Formula & Space group & Method & Mass per unit volume [g/cm³] \\
\hline
NaCrW$_{2}$O$_{8}$ & P2/c, monoclinic & ML-r2SCAN+U & 6.80 \\
Ca$_{3}$MgBe$_{12}$P$_{8}$N$_{24}$ & P1, triclinic & ML-r2SCAN meta-GGA & 3.13 \\
PbY$_{4}$Al$_{3}$ & I4/mmm, tetragonal & ML-r2SCAN+rVV10 & 5.34 \\
InNbO$_{3}$ & Pbca, orthorhombic & ML-r2SCAN+rVV10 & 5.68 \\
La$_{4}$Ni$_{2}$Sb & Cmcm, orthorhombic & ML-r2SCAN meta-GGA & 6.63 \\
MnFe$_{2}$CoBe$_{8}$ & P-4m2, tetragonal & ML-r2SCAN meta-GGA & 4.70 \\
Mg$_{2}$PdV$_{2}$O$_{8}$ & P-1, triclinic & ML-r2SCAN meta-GGA & 4.10 \\
K$_{2}$Be$_{3}$SnP$_{4}$ & C222, orthorhombic & ML-r2SCAN+rVV10 & 2.86 \\
MgTa$_{5}$Ge$_{2}$Au$_{7}$ & Cmmm, orthorhombic & ML-r2SCAN meta-GGA & 15.5 \\
Sc$_{6}$Cu$_{2}$Ga & Immm, orthorhombic & ML-r2SCAN meta-GGA & 4.24 \\
Rb$_{12}$Ag$_{5}$BiCuTa$_{5}$Te$_{24}$ & F222, orthorhombic & ML-r2SCAN meta-GGA & 5.10 \\
Y$_{2}$NiCu$_{3}$ & P2$_{1}$/m, monoclinic & ML-DFT (PBEsol) & 6.99 \\
Ti$_{2}$SbSe & R-3, rhombohedral & ML-r2SCAN meta-GGA & 6.21 \\
Na2Se2 & P-62m & ML-r2SCAN meta-GGA & 3.29 \\
Ti$_{4}$MoNi$_{3}$ & P4/mmm, tetragonal & ML-r2SCAN meta-GGA & 6.86 \\
silver bismuth disulfide & Fd-3m, cubic & ML-r2SCAN+rVV10 & 7.23 \\